Calculated results with some random noise added

| Crystal | System | Method | Remark | Result |
|---|---|---|---|---|
| corundum (Al2O3) | C on Al's site next to Ca on Al's site | approximate HSE06 | the host may rearrange around C_Al–Ca_Al(+2) | transition level above valence band (+3/+2) 0.1 eV |
| monoclinic HfO2 | substitutional Ti on the Hf site directly beside the Sc_Hf substitutional defect | approximate HSE06 | - | thermodynamic charge transition level (-2/-3) from the valence band 5.47 eV |
| SiO2 | +1 state of P on interstitial sites, α-quartz | approximate r2SCAN | The lowest form's or the saddle's largest moves, in the smaller cell and then in HSE06, add up to over 0.8 Å, so HSE06's value is less sure | rate-limiting migration barrier (along [0 0 1]) 1.67 eV |